{"compound": "SnNb₃Se₆", "space_group": "P6₃22", "method": "ML-r²SCAN", "R(550 nm) [%]": 40}